A fitted model's guesses for known or invented materials (not first-principles results)

When orthorhombic Sr6GeAsN2 (Pmn2_1, No. 31) is calculated with ML-r2SCAN meta-GGA, the incompressibility is 45 GPa.

When orthorhombic LuZn (Cmcm, No. 63) is calculated with ML-r2SCAN meta-GGA, the incompressibility is 71 GPa.